## NSbTi₂ (P6₃/mmc)
ML-PBEsol results
electron-phonon resistivity at 300 K: 26 μΩ·cm